The numbers that follow are not calculations or measurements: all are machine-learned estimates of what the specified method would give. Some random noise has been added.

At the ML-r²SCAN level, the relaxed separation work (lower of the values for leaving the impurity on the film or on the substrate) for the interface between Au(001) and rutile-type IrO₂(110) containing 2.5 oxygen atoms per square nanometre (remark: not checked against measurements) is 0.8 J/m^2.
Going by ML-r2SCAN+rVV10, the work of separation for the Pd(111)/olivine-type BeAl₂O₄(100) junction incorporating 13.8 titanium atoms per square nanometre (remark: this method failed a lab check: a work of adhesion's change between two substrates) should be about 3.1 J/m^2.
The ML-r²SCAN data give the dopant segregation energy (positive if the dopant prefers the semiconductor interior to every interface site) for an interstitial silver atom at the interface that Si(111) forms with Ni₅Ga₃ (remark: an idealized interface) as -2.5 eV.
Method: ML-r²SCAN; property: interface segregation energy (lowest-energy interface site minus semiconductor bulk site); structure: Mg on Si(001) with the carbon interstitial at the interface (remark: an idealized interface); value: -2.2 eV.
Entry for the S_Si substitutional defect at the interface of Zr₂Cu (relaxed from COD 1524981) on Si(111) (remark: an idealized interface): ML-r²SCAN minimum segregation energy (interface minus semiconductor interior, at the most favourable site) = -2.4 eV.
